The numbers that follow are not calculations or measurements: all are machine-learned estimates of what the specified method would give. Some random noise has been added.

System: the Co(0001)/Si2N2O(110) (sinoite structure) boundary decorated with 4.0 Cl atoms per square nanometre (remark: this method failed its lab check); functional: ML-predicted r2SCAN+rVV10; work of separation (relaxed, with the impurity staying on whichever surface gives the lower energy): 0.63 J/m².
The ML-predicted r2SCAN+rVV10 functional places the work of separation for In(101) on Ta-ended ε-Fe2N-type Ta2N(0001) with Cl at 3.3 atoms per nm² where the two meet (remark: this method has passed no lab check, and failed one on pairs that react) at 1.7 J/m².
Evaluating the work of separation (relaxed, with the impurity staying on whichever surface gives the lower energy) for Au(001) deposited over 1.3e15 S atoms per square centimetre on MgGa2O4(001) (spinel structure) (remark: not checked against measurements) with ML-predicted r2SCAN gives about 0.1 J/m2.
With the ML-predicted r2SCAN functional, the interfacial work of separation (both surfaces relaxed, impurity retained by the one that binds it more strongly) for the Ru(0001)-on-Si-ended X1 oxyorthosilicate-type La2SiO5(010) interface carrying 1.6e14 atoms/cm² of C (remark: not checked against measurements) works out to about 0.7 J/m2.
The interstitial detachment energy (cost of moving the added interstitial far from the cluster, all species neutral) that ML-predicted HSE06 assigns to an interstitial Pd atom trapped by the CV cluster in Si is about 4.30 eV.
The ML-predicted HSE06 number for the binding energy (drop in energy from two distant neutral defects to one neutral pair) of interstitial Hf with the Ni_Ge substitutional defect as its nearest neighbour in germanium is 2.0 eV.
The ML-predicted r2SCAN number for the solute segregation energy (energy with the dopant at its preferred interface site less that with it in the semiconductor) of Bi on a host lattice site sitting between the amorphous Si0.9Ge0.1O2 film and the Si(001) surface (remark: an idealized interface; a learned potential made the glass) is -0.2 eV.
Density functional theory with ML-predicted HSE06 puts the pair stabilization energy (energy saved by combining two neutral defects into a neutral complex) for the nearest-neighbour configuration of Ag at a site normally held by Si and the Ga-on-Si substitution in Si (Fd-3m) at 0.84 eV.
According to ML-predicted HSE06, the pairwise binding energy for the 1NN complex of the Y_Sc substitutional defect with the Ni_Sc substitutional defect in Sc2O3 (remark: all defects neutral) equals 0.3 eV.
